These calculated values have been blurred a little, so none is exact

With approximate HSE06 hybrid DFT, we obtain for the Si-As pair (Si_Ge–As_Ge) in rutile germania a binding energy (positive if they attract) (As_Ge(-1) + Si_Ge(0) → As_Ge–Si_Ge(-1)) of 0.26 eV.
With approximate HSE06 hybrid DFT, we obtain for the S-Cl pair (S_O–Cl_O) in monoclinic gallium(III) oxide a transition level above valence band (+3/+1) of 1.3 eV.